Machine-learning estimates, not calculations

crystal  method  remark  ideal work of separation [J/m²]
TiB₂(0001) (P6/mmm) on a HfIr₃(110) (Pm3̄m) substrate  surrogate r²SCAN+rVV10  -  6.42
Pnnm FeP2(101) on I4mm BaSrTi2O6(110) [perovskite (100)]  surrogate r²SCAN+rVV10  -  1.84
YP(100) (Fm3̄m) on a Dy(101̄0) (P6₃/mmc) substrate  surrogate r²SCAN+rVV10  -  1.57
MoP(101̄0) (P6̄m2) on a RbLaO₂(0001) (R3̄m) substrate  surrogate r²SCAN+rVV10  this method failed a lab check: work of separation  0.66
Fe₂B(001) (I4/mcm) on an Yb₃Si₅(101̄1) (P6̄2m) substrate  surrogate r²SCAN+rVV10  -  3.15
TiSi₂(111) (Fddd) on a Sr₄P₂O(001) (I4/mmm) substrate  surrogate r²SCAN+rVV10  this method failed a lab check: work of separation  1.31
P41212 SiO2(101) on Pnma Sr2Ge(001)  surrogate r²SCAN+rVV10  -  2.75
TiAl(110) (P4/mmm) on a Sr₂Ru₃O₁₀(101̄) (C2/m) substrate  surrogate r²SCAN+rVV10  -  5.51